Machine-learning estimates for possibly hypothetical materials

formula & space group & theory & hole mass [m_e] \\
\hline
Rb2CrSe3 & C2/c & ML-r2SCAN & 2.10 \\